Estimates, from a fitted model

Each compound, then its ML-estimated volume per atom [Å³/atom]
Bi2 Na8 O10 Pd1, 13.1
As2 Rb1 S7 Sc1, 25
La1 Se3 Tl1, 29
Cs3GeH2O6, 18.4
Hg1 Mg1 Sb4 Sn2, 33
Ge1 O22 P10 Sc4, 14.6
LaZnRh2 [P63/mmc], 18.4
Cu3 O24 Sc4 V6 [P-1, #2], 13.0
Br1 Cl1 Pd1 Se1, 24
FeH10C4Cl3O [P21/c, #14], 11.6
F6 Tl2 Zr1, 17.3
Na2 O3 Re1 [R3c, #161], 11.5
Er1 Fe1 Ir1 Sn1, 17.6
Cs2H6C4S2O7F6, 14.2
B1 Cl3 La2 O3 [P21/c, #14], 17.8
YBe13, 9.5
Ho1 Si2 Sn1, 20
As3 Ba3 O1 V1, 28
RhIr1.29Pt0.71Se4, 18.7
Cu2 Ga3 Sb1, 17.7
Cl1 H8 Mn2 Na1 O7, 9.9
B1 Na1 Si1 Zn1, 16.8
Br16 Ho7, 31
Al1 As1 F1 K1 O4, 12.9
Ag1 Cd1 Na1 S2, 22
Ag1 Cl6 H6 Li1 N4, 15.4
RbEu(MoO4)2, 16.0
Br1 O4 Tl1, 16.9
EuSb3Rh [Pbcm], 25
CuAgH6C6N4, 11.5
Au3 Ca5 F1 O9, 13.6
K3Sc2Cu4Cl13, 24